Estimates, from a fitted model

Columns: ML-estimated highest phonon frequency ω_max [wavenumbers]; ML-estimated Debye temperature [K]; ML-estimated heat conductivity [W/(m K)]; ML-estimated melting temperature T_m [K]
ClHg3O3Te = 630 144 0.73 852
Ga6K2O14PtZn3 = 800 355 3.3 1655
Ga1.43Sb0.57Te0.15 = 210 218 13 681
V1.1O0.69S1.31 = 630 367 3.4 1361
Cu3S = 330 276 4.9 1118
K3TbMo3O12 = 950 281 1.6 1228
Sm0.55TiFeBi0.45PbO6 = 730 355 1.6 1423
NaLi3Si3W2O14 = 1100 469 2.5 1207
F2O4TiZn3 = 760 442 2.4 1422
O19SSn3Ta4 = 1100 393 2.8 1666
AgF2Si3 = 550 310 2.7 856
Sr2Fe0.41Ni0.59TeO6 = 760 411 2.7 1758
Al4As2Mn13O28Si2 = 920 519 2.6 1641
AlO7TaY2 = 900 537 1.7 2287
Eu3Fe5Se12 (Ia-3d) = 270 202 1.8 1233
Bi0.98Sb0.02 = 100 120 9 533
La2NiO5Sr = 740 361 2.4 2191
CrO4Zn (Cmcm, orthorhombic) = 950 440 3.9 1118
Mg2As0.87P1.13O7 = 1200 610 4.1 1501
CrF6I8N2Na = 930 128 0.74 443
Ir2S7Sm2 = 380 312 3.8 1713
Li2Cu0.98Rb0.02W2O8 = 930 392 2.8 1344
Ge0.79Sn0.21 = 280 307 8.0 807
Cs3Cu2O6Sb = 740 227 1.5 1289
K2HC5O4 = 2800 292 2.1 704
F2 = 1100 157 2.3 78.0
As2Mn2STe5 = 280 173 1.1 836
Cd2S4Si = 530 248 1.6 1324
YbRu2Si2 = 430 313 17 2037
B2CsPt (P42/mmc, tetragonal) = 1300 215 11 1514
Tb0.6Pr1.4O3 = 550 362 2.4 2366
BrCrSe = 290 213 3.7 1131